{"compound": "monoclinic PuH8N14Se6", "space_group": "C2/m", "system": "(111) face", "method": "ML-r2SCAN+rVV10", "surface energy [J m-2]": 0.3}
{"compound": "In0.75Al0.0625Ga0.1875P/Ga0.6875Al0.3125As heterojunction, (001) orientation, at the in-plane lattice constant of GaAs0.5P0.5", "method": "ML-HSE06+SOC", "remark": "this method failed a lab check", "conduction-band edge of Al0.3125Ga0.6875As above that of In0.75Al0.0625Ga0.1875P [eV]": 0.3}
{"compound": "Ni3Sb on aluminum antimonide (001)", "method": "ML-r2SCAN with HSE06 band edges", "remark": "this method failed a lab check", "Schottky barrier Φ_n [eV]": 1.0}
{"compound": "Ge2C", "space_group": "Pnnm", "system": "C and Ge on each other's sites, charge: 0", "method": "ML-r²SCAN", "ΔE for site exchange of a nearby atom pair [eV]": 3.9}
{"compound": "monoclinic MgH2P2O7", "space_group": "C2/c", "system": "lithium on the magnesium site (LiMg)", "method": "ML-DD-RSH-CAM", "remark": "further charges may be stable", "acceptor ionization energy (0/−1) [eV]": 3.2}
{"compound": "β-Al0.75Ga1.25O3/β-Al1.25In0.5Ga0.25O3 on β-Al1.5Ga0.5O3(010)", "method": "an ML model of a dielectric-dependent hybrid+SOC", "remark": "this method failed a lab check", "conduction-band edge of β-Al1.25In0.5Ga0.25O3 above that of β-Al0.75Ga1.25O3 [eV]": -0.6}
{"compound": "chromium(110)/Ti-terminated lead titanate (100)", "method": "ML-r2SCAN+rVV10", "remark": "this method failed a lab check", "W_sep [J m-2]": 2.1}
{"compound": "Na2MnCr2O6", "space_group": "C2/m", "method": "ML-r2SCAN+U", "bulk modulus B [GPa]": 118}